Estimates for ideal, clean interfaces

Compound	Method	Remark	W_sep [J/m^2]
LiAlSi(110) [F4̄3m]/ZnTe(110) [F4̄3m]	estimated r²SCAN+rVV10	-	1.32
CoSi₂(111) [Fm3̄m]/GaSe(0001) [P6̄m2]	estimated r²SCAN+rVV10	this method failed a lab check: work of separation	0.41
NdPt₂(111) [Fd3̄m]/Lu₂Si₂O₇(110) [C2/m]	estimated r²SCAN+rVV10	this method failed a lab check: work of separation	1.57
Cs₂TeBr₆(100) [Fm3̄m]/Sr₂ZnN₂(001) [I4/mmm]	estimated r²SCAN+rVV10	-	0.24
HoMg(110) [Pm3̄m]/TaN(100) [Fm3̄m]	estimated r²SCAN+rVV10	-	2.61
I4/mmm ZrAl3(001) on Cmcm Sr3Sn2O7(100)	estimated r²SCAN+rVV10	this method failed a lab check: work of separation	1.62
YSi₂(103) [I4₁/amd]/PbTe(111) [Fm3̄m]	estimated r²SCAN+rVV10	this method failed a lab check: work of separation	0.51
Ti₄O₅(100) [I4/m]/YSi₂(001) [I4₁/amd]	estimated r²SCAN+rVV10	-	2.11
NaCl(001) with a Co(0001) overlayer	estimated r²SCAN+rVV10	this method failed a lab check: a work of adhesion's change between two substrates	0.49
YPtSb(110) [F4̄3m]/LaAlO₃(110) [Pm3̄m]	estimated r²SCAN+rVV10	-	1.49
Pm-3m TbZn(100) on P42/mnm RuO2(110)	estimated r²SCAN+rVV10	-	5.62
ZrSi(010) [Cmcm]/VRh₃(111) [Pm3̄m]	estimated r²SCAN+rVV10	-	4.36
BiTi₈O₇(010) [Cmmm]/Sr₂NI(101̄4) [R3̄m]	estimated r²SCAN+rVV10	this method failed a lab check: work of separation	0.73
Sc₃InN(100) [Pm3̄m]/CuAlS₂(110) [I4̄2d]	estimated r²SCAN+rVV10	this method failed a lab check: work of separation	1.7
PdGa(110) [P2₁3]/NiGe(101) [Pnma]	estimated r²SCAN+rVV10	-	2.64
Fm-3m Pt(100) on Cmcm Y3Ge4(001)	estimated r²SCAN+rVV10	-	4.38
Cu₃Ge(001) [Pmmn]/Ge₂ON₂(110) [Cmc2₁]	estimated r²SCAN+rVV10	this method failed a lab check: work of separation	1.48
NiAl(110) [Pm3̄m]/GeO₂(101̄1) [P3₁21]	estimated r²SCAN+rVV10	this method failed a lab check: work of separation	1.89
Cmcm Gd3NbO7(010) on F-43m ZnS(100)	estimated r²SCAN+rVV10	-	1.02
P21/c Pd7Se2(10-1) on Cmcm TiSi2(010)	estimated r²SCAN+rVV10	-	3.5
Ti₃Se₄(101̄0) [P6₃/m]/YPd₃(110) [Pm3̄m]	estimated r²SCAN+rVV10	-	1.98
Al₂O₃(011̄2) [R3̄c]/RhF₃(011̄2) [R3̄c]	estimated r²SCAN+rVV10	-	1.84
HfSiS(001) [P4/nmm]/SrTl(110) [Pm3̄m]	estimated r²SCAN+rVV10	-	0.84
Ag(111) [Fm3̄m]/YbIn(111) [Pm3̄m]	estimated r²SCAN+rVV10	-	2.01
AlInP₂(100) [P4̄m2] [zincblende (110)]/BN(0001) [P6₃/mmc]	estimated r²SCAN+rVV10	-	0.28
Cu(111) [Fm3̄m]/TeO₃(0001) [R3̄c]	estimated r²SCAN+rVV10	this method failed a lab check: work of separation	2.91
P-3m1 Ni2In3(10-10) on Pbca HfO2(010)	estimated r²SCAN+rVV10	this method failed a lab check: work of separation	1.14
SrRuO₃(010) [Pnma]/YIr₂(100) [Fd3̄m]	estimated r²SCAN+rVV10	-	3.43
YIr₂(111) [Fd3̄m]/Ca₄As₂O(101) [I4/mmm]	estimated r²SCAN+rVV10	this method failed a lab check: work of separation	1.94
C-terminated W₂C(110) with a Ti(0001) overlayer	estimated r²SCAN+rVV10	this method has passed no lab check, and failed one on pairs that react	5.37
Pbam Bi2Al4O9(100) on F-43m AlAs(110)	estimated r²SCAN+rVV10	-	1.44
TiSi(210) [Pnma]/V₂MoO₈(010) [Cmm2]	estimated r²SCAN+rVV10	this method failed a lab check: work of separation	2.07